{"compound": "NpU2Ag4AsP4", "space_group": "Pnma", "method": "ML-DFT-r2SCAN", "interband ε_2 at 0.75 eV": 16.4}
{"compound": "FeZn₃AlRb₇H₁₈", "space_group": "C2, No. 5", "method": "ML-DFT-r2SCAN", "magnetization M [μB per atom]": 0.015}
{"compound": "ThPr4O8", "space_group": "C2/c", "method": "ML-DFT-r2SCAN", "zero-point vibrational energy [meV atom⁻¹]": 52.5}
{"compound": "NaLa₃O₆", "space_group": "P2/m, No. 10", "method": "ML-DFT-r2SCAN", "longitudinal acoustic velocity [km s⁻¹]": 5.09}
{"compound": "PbSe(110)/SrTiO₃(100), fit 2", "method": "ML-r2SCAN+rVV10", "interface dipole potential [eV]": 0.16}
{"compound": "CeB₄ (cerium tetraboride)", "space_group": "P4/mbm, No. 127", "method": "ML-DFT-r2SCAN", "Poisson ratio": 0.132}
{"compound": "Nb₇V₈B₉Mo", "space_group": "Amm2, No. 38", "method": "ML-DFT-r2SCAN", "longitudinal acoustic velocity [km s⁻¹]": 8.31}
{"compound": "GaAs(111)B/tetragonal HfO₂(101)", "method": "ML-r2SCAN+rVV10", "interface dipole potential [eV]": 0.58}
{"compound": "NiLa₂Si₃", "space_group": "P6/mmm, No. 191", "method": "ML-DFT-r2SCAN", "interband ε_2 at 1 eV": 18.2}
{"compound": "Be₃Ge₂O₇", "space_group": "P2₁, No. 4", "method": "ML-r2SCAN + SOC", "coefficient α of the SOC-induced valence-band spin splitting [eV Å]": 0.0528}
{"compound": "P₂Se₇", "space_group": "P2₁/c, No. 14", "system": "300 K", "method": "ML-r2SCAN+rVV10", "50% quantile of the κ_L-weighted phonon frequency distribution [cm-1]": 23.9}
{"compound": "ZnPd₃Bi₅", "space_group": "P6₃/mcm, No. 193", "method": "ML-DFT-r2SCAN", "min. plasma freq. [eV]": 4.32}